1. cubic OsTcTaGe in F-43m, No. 216: ML-r2SCAN+rVV10 rigidity modulus 123 GPa
2. Mo(O) alloy at 450 K: ML-DFT-r2SCAN Gibbs energy of GB segregation -2.7 eV
3. triclinic In6Si3W3Se13S6 in P-1, No. 2: ML-DFT-r2SCAN average linear thermal expansion coefficient at 300 K 12 10⁻⁶/K
4. AuF8Se15 in R3: ML-r2SCAN+rVV10 rigidity modulus 6 GPa
5. monoclinic PtMg2O4(001) surface in P2_1/m, No. 11: ML-DFT-r2SCAN ionisation energy 5.3 eV
6. Nb3Te on SiGe(110): ML-r2SCAN with HSE06 band edges (remark: this method failed a lab check) E_c − E_F at the interface 0.6 eV
7. La2TiY6 in C2: ML-DFT-PBEsol resistivity ρ at 300 K 191 μΩ cm
8. crystalline RuTa–Al2O3 interface: ML-DFT-r2SCAN (remark: a learned potential made the glass; this method failed a lab check) WF_eff 4.2 eV
9. hexagonal GaS(0001) on hexagonal Hf5Ge3(10-10): ML-r2SCAN+rVV10 (remark: this method failed a lab check) W_sep 1.8 J/m^2
10. ZnSe–Si0.46875Ge0.40625Sn0.125 heterointerface grown on Ge(110): ML-HSE06+SOC (remark: this method failed a lab check) valence-band offset (first layer minus the second layer) -1.4 eV
11. Pt(111) in contact with ThH2-type Pt2Si(112): ML-r2SCAN+rVV10 (remark: this method failed a lab check) W_sep 3.5 J/m^2
12. rhombohedral MnCaGe2Se6 in R3, No. 146: ML-DFT-r2SCAN rigidity modulus 15 GPa
13. triclinic Mn3SnLi3O8 in P-1, No. 2: ML-r2SCAN+U hole effective mass 4 mₑ
14. CuZn–SiO2 interface: ML-DFT-r2SCAN (remark: a learned potential made the glass; this method failed a lab check) WF_eff 4.0 eV
15. P63/mmc MoS2(0001) on Pm-3m PbTiO3(110): ML-r2SCAN+rVV10 with HSE06 band edges valence-band offset (film minus the substrate) 0.6 eV
16. Na2BaCl4 in P-6m2, (10-11) surface: ML-DFT-r2SCAN surface energy per unit area 0.3 J/m^2
17. triclinic Nb4Rb4PoS7 in P-1, No. 2: ML-r2SCAN+rVV10 compression modulus 45 GPa
18. GdCu/4H-SiC(000-1): ML-DFT-r2SCAN interface energy E_int 1.1 J/m^2
19. orthorhombic ZnPtLa2Ge4 in Amm2, No. 38: ML-DFT-r2SCAN rigidity modulus 42 GPa
20. orthorhombic SnAg2TeSe2 in Cmc2_1, No. 36, Sc_Sn, in the growth environment that most promotes this defect: ML-r2SCAN+rVV10 with HSE06 band edges (remark: further charges may be stable) defect formation energy with E_F halfway between the VBM and CBM 1.1 eV
21. hexagonal MoSi7 in P-6m2, No. 187, migration of the Si vacancy, path: the easiest: ML-r2SCAN on a learned potential's paths diffusion energy barrier 0.4 eV
22. orthorhombic Rb2Pb5SrS7 in Pma2, No. 28: ML-DFT-r2SCAN E_form -1.1 eV per atom
23. orthorhombic Li2Ra2Ba2O5 in Ima2, No. 46: ML-r2SCAN+rVV10 predicted VBM–CBM gap 2.5 eV
24. β-Ga1.5Al0.5O3–β-Al1.25In0.25Ga0.5O3 heterointerface grown on β-Al0.25Ga1.75O3(010): an ML model of a dielectric-dependent hybrid+SOC (remark: this method failed a lab check) conduction-band offset (second layer minus the first layer) 0.3 eV